Estimates for ideal, clean interfaces

estimated r²SCAN+rVV10 predicts that a HfW<sub>2</sub>(100)/Bi<sub>4</sub>Ge<sub>3</sub>O<sub>12</sub>(100) junction (remark: this method failed a lab check: work of separation) has a work of interfacial separation of 3.47 J/m^2. estimated r²SCAN+rVV10 predicts that TiAl(101) in contact with tungsten carbide-structured TaN(10−10) (remark: this method has passed no lab check, and failed one on pairs that react) has a work of separation (WoS) of 3.05 J/m^2. estimated r²SCAN+rVV10 predicts that CoAl(110) in contact with RuO<sub>2</sub>(110) (remark: this method has passed no lab check, and failed one on pairs that react) has a work of separation (WoS) of 3.07 J/m^2. estimated r²SCAN+rVV10 predicts that a Tl2PtCl6(110)/Li2AgSb(100) junction has a work of interfacial separation of 1.14 J/m^2. estimated r²SCAN+rVV10 predicts that a Ta<sub>2</sub>C(10-10)/FeCo(110) junction has a work of interfacial separation of 5.25 J/m^2. estimated r²SCAN+rVV10 gives an YH<sub>2</sub>(111)/Mo(100) junction a work of interfacial separation of 2.9 J/m^2. estimated r²SCAN+rVV10 gives a TiC(100)/Pm(0001) junction a work of interfacial separation of 2.62 J/m^2. estimated r²SCAN+rVV10 predicts that a ZrC(100)/Ca<sub>2</sub>SnO<sub>4</sub>(101) junction (remark: this method failed a lab check: work of separation) has a work of interfacial separation of 1.27 J/m^2.